Machine-learning estimates for possibly hypothetical materials.

SrHfO3/BaTi0.25Ge0.75O3 on KTaO3(001) | an ML model of a dielectric-dependent hybrid+SOC (remark: this method failed a lab check) | hole barrier from the first layer into the second: -0.6 eV
Ba₀.₅Ca₀.₅HfO₃/K₀.₅Ag₀.₅NbO₃, coherently strained to (001)-oriented SrSnO₃ | an ML model of a dielectric-dependent hybrid+SOC (remark: this method failed a lab check) | hole barrier from the first layer into the second: -0.8 eV
La0.5Bi0.5InO3/CaSnO3 on LaGaO3(001) | an ML model of a dielectric-dependent hybrid+SOC (remark: this method failed a lab check) | hole barrier from the first layer into the second: 1.7 eV
β-AlIn₀.₂₅Ga₀.₇₅O₃/β-Al₁.₅In₀.₅O₃, coherently strained to (2̄01)-oriented β-Al₁.₂₅In₀.₂₅Ga₀.₅O₃ | an ML model of a dielectric-dependent hybrid+SOC (remark: this method failed a lab check) | hole barrier from the first layer into the second: 0.0 eV
NaTa₀.₅Sb₀.₅O₃/Sr₀.₅Ca₀.₅ZrO₃, coherently strained to (001)-oriented LaScO₃ | an ML model of a dielectric-dependent hybrid+SOC (remark: this method failed a lab check) | hole barrier from the first layer into the second: 0.1 eV
AgNbO3/LaSc0.75Lu0.25O3 on SrZr0.75Ge0.25O3(001) | an ML model of a dielectric-dependent hybrid+SOC (remark: this method failed a lab check) | hole barrier from the first layer into the second: 0.6 eV
BaHf0.75Ti0.25O3/CaSnO3 on SrSnO3(001) | an ML model of a dielectric-dependent hybrid+SOC (remark: this method failed a lab check) | hole barrier from the first layer into the second: 0.5 eV
KSbO₃/LaInO₃, coherently strained to (001)-oriented PbSnO₃ | an ML model of a dielectric-dependent hybrid+SOC (remark: this method failed a lab check) | hole barrier from the first layer into the second: -0.3 eV
β-Al₀.₇₅Ga₁.₂₅O₃/β-Al₀.₅In₀.₂₅Ga₁.₂₅O₃, coherently strained to (010)-oriented β-AlIn₀.₅Ga₀.₅O₃ | an ML model of a dielectric-dependent hybrid+SOC (remark: this method failed a lab check) | hole barrier from the first layer into the second: -0.1 eV
Ba₀.₅Ca₀.₅Sn₀.₅Ti₀.₅O₃/La₀.₅Y₀.₅ScO₃, coherently strained to (001)-oriented Ba₀.₅Pb₀.₅SnO₃ | an ML model of a dielectric-dependent hybrid+SOC (remark: this method failed a lab check) | hole barrier from the first layer into the second: -0.3 eV
BaTiO₃/K₀.₅Ag₀.₅TaO₃, coherently strained to (001)-oriented GdScO₃ | an ML model of a dielectric-dependent hybrid+SOC (remark: this method failed a lab check) | hole barrier from the first layer into the second: 0.1 eV
BiAl₀.₂₅Lu₀.₇₅O₃/Ba₀.₅Pb₀.₅SnO₃, coherently strained to (001)-oriented SrGeO₃ | an ML model of a dielectric-dependent hybrid+SOC (remark: this method failed a lab check) | hole barrier from the first layer into the second: 1.1 eV
PbZr₀.₂₅Hf₀.₇₅O₃/BaHf₀.₂₅Ti₀.₇₅O₃, coherently strained to (001)-oriented KTaO₃ | an ML model of a dielectric-dependent hybrid+SOC (remark: this method failed a lab check) | hole barrier from the first layer into the second: 0.8 eV
β-Al0.25Ga1.75O3/β-Ga2O3 on β-Al1.25In0.25Ga0.5O3(010) | an ML model of a dielectric-dependent hybrid+SOC (remark: this method failed a lab check) | hole barrier from the first layer into the second: 0.0 eV
SrTiO₃/Sr₀.₅Pb₀.₅TiO₃, coherently strained to (001)-oriented Ba₀.₅Pb₀.₅TiO₃ | an ML model of a dielectric-dependent hybrid+SOC (remark: this method failed a lab check) | hole barrier from the first layer into the second: -0.7 eV
PbHfO₃/BaTi₀.₇₅Ge₀.₂₅O₃, coherently strained to (001)-oriented LaInO₃ | an ML model of a dielectric-dependent hybrid+SOC (remark: this method failed a lab check) | hole barrier from the first layer into the second: 0.5 eV
β-AlGaO₃/β-Al₁.₅Ga₀.₅O₃, coherently strained to (001)-oriented β-Al₀.₅In₀.₂₅Ga₁.₂₅O₃ | an ML model of a dielectric-dependent hybrid+SOC (remark: this method failed a lab check) | hole barrier from the first layer into the second: 0.2 eV
YScO3/NaTaO3 on PrScO3(001) | an ML model of a dielectric-dependent hybrid+SOC (remark: this method failed a lab check) | hole barrier from the first layer into the second: 0.0 eV
BiAl₀.₇₅Sc₀.₂₅O₃/PbTiO₃, coherently strained to (001)-oriented BaTiO₃ | an ML model of a dielectric-dependent hybrid+SOC (remark: this method failed a lab check) | hole barrier from the first layer into the second: -0.5 eV
Sr₀.₅Ca₀.₅SnO₃/K₀.₅Na₀.₅SbO₃, coherently strained to (001)-oriented KNbO₃ | an ML model of a dielectric-dependent hybrid+SOC (remark: this method failed a lab check) | hole barrier from the first layer into the second: -0.2 eV
PbTiO₃/BiGaO₃, coherently strained to (001)-oriented NdLuO₃ | an ML model of a dielectric-dependent hybrid+SOC (remark: this method failed a lab check) | hole barrier from the first layer into the second: 0.2 eV
β-Al₀.₂₅Ga₁.₇₅O₃/β-In₀.₇₅Ga₁.₂₅O₃, coherently strained to (001)-oriented β-Al₀.₇₅In₀.₂₅GaO₃ | an ML model of a dielectric-dependent hybrid+SOC (remark: this method failed a lab check) | hole barrier from the first layer into the second: -0.3 eV
β-Al₀.₇₅In₀.₂₅GaO₃/β-Al₀.₅In₀.₅GaO₃, coherently strained to (001)-oriented β-Al₁.₅In₀.₅O₃ | an ML model of a dielectric-dependent hybrid+SOC (remark: this method failed a lab check) | hole barrier from the first layer into the second: -0.3 eV
β-Al₀.₂₅Ga₁.₇₅O₃/β-Al₀.₅In₀.₅GaO₃, coherently strained to (001)-oriented β-Al₀.₂₅Ga₁.₇₅O₃ | an ML model of a dielectric-dependent hybrid+SOC (remark: this method failed a lab check) | hole barrier from the first layer into the second: -0.3 eV